Estimated by a model fitted to DFT

Within ML-predicted r2SCAN, vacancy-mediated phosphorus diffusion in Al2O3 in R-3c (corundum, on O's site, paired with a vacancy of O, charge +1) is found to have a migration energy of 2.68 eV. Within estimated r2SCAN, In interstitial, q = 0 in SiC in F-43m (3C) is found to have a long-range migration barrier of 1.75 eV.